Estimated by a model fitted to DFT

| formula | functional | separation work [J/m^2] |
|---|---|---|
| Nb (100)/ErSb (100) interface | ML-r2SCAN+rVV10 | 2.39 |